Surrogate-model predictions

Within ML-predicted HSE06, the Se interstitial [0] in GeO2 (α-quartz) is found to have an activation energy for migration of 1.04 eV. Within surrogate r2SCAN, Pt(i) with charge +2 in wurtzite AlN is found to have an energy barrier for diffusion (excluding formation) of 1.59 eV. The Ba_Zr-Ga_Zr pair in monoclinic ZrO2 in P21/c was studied in ML-HSE06, where its binding energy (positive if they attract) (Ba_Zr(0) + Ga_Zr(0) → Ba_Zr–Ga_Zr(0)) equals 1.72 eV. A single Ga atom replacing C directly beside a single Mg atom replacing C in 4H-SiC was studied in ML-predicted HSE06 (remark: shallow levels aren't counted), where its transition level above valence band (-2/-3) equals 2.86 eV. An interstitial F atom with La occupying one Hf site as its nearest neighbour in monoclinic HfO2 in P21/c was studied in estimated HSE06, where its complex binding energy for total charge +1 equals 1.68 eV. A complex of Si on the S site and a Mn_i interstitial in 2H-MoS2 in P63/mmc was studied in ML-HSE06, where its binding energy evaluated at mid-gap equals 1.79 eV. Within surrogate HSE06, a complex of a Mg_Si substitution and substitutional Zn on the Si sublattice in β-Si3N4 in P63/m is found to have a binding energy (positive if they attract) (Mg_Si(-1) + Zn_Si(0) → Mg_Si–Zn_Si(-1)) of 0.72 eV. Within ML-estimated HSE06, substitutional Li on the Zn site adjacent to an interstitial Fe atom in InGaZnO4 in P2/m (an ordered alloy) (remark: shallow levels aren't counted) is found to have a transition level above valence band (+3/+2) of 0.41 eV. P substituting for Si paired with substitutional Zr on the Si sublattice in sinoite (Si2N2O) was studied in estimated HSE06, where its neutral-state association energy equals 0.98 eV. Within ML-estimated HSE06, a Li atom at an interstitial site beside substitutional Ga on the La sublattice in rhombohedral LaAlO3 in R-3c (remark: shallow levels aren't counted) is found to have a thermodynamic +1/-1 level above the valence band of 4.35 eV. Within estimated HSE06, a single Si interstitial with the Nb_Si substitutional defect as its nearest neighbour in ZrSiO4 in I41/amd is found to have an association energy for Nb_Si(0) + Si_i(+2) → Nb_Si–Si_i(+2) of 1.14 eV. Within ML-r2SCAN, interstitial N in charge state +1 in BeO in P63mc (wurtzite) is found to have an activation energy for migration of 2.07 eV.